Machine-learning estimates, not calculations

Formula	Theory	Remark	Work of separation (WoS) [J/m²]
P6/mmm BaAg5(10-10) grown on Pm-3m ScPt(110)	ML-r²SCAN+rVV10	-	1.83
Pm-3m ZrRh3(111) on P42/mnm SnO2(101)	ML-r²SCAN+rVV10	this method failed a lab check: work of separation	2.93
P21/m TaSe3(001) on P63/mmc InSe(0001)	ML-r²SCAN+rVV10	this method failed a lab check: work of separation	0.25
Pbcn BiVO4(010) grown on P2/c InTaO4(010)	ML-r²SCAN+rVV10	-	1.41
P63/mmc Hf(0001) on Pnma SrCaSi(001)	ML-r²SCAN+rVV10	this method failed a lab check: work of separation	1.82
Pm-3m Ti3AlC(100) grown on Imma BaPbO3(001)	ML-r²SCAN+rVV10	this method failed a lab check: work of separation	5.2
P63/mmc Os(10-11) grown on Pnma SrCO3(100)	ML-r²SCAN+rVV10	this method failed a lab check: work of separation	1.09
Im-3m V(111) grown on P63/mmc MoS2(0001)	ML-r²SCAN+rVV10	this method failed a lab check: work of separation	2.17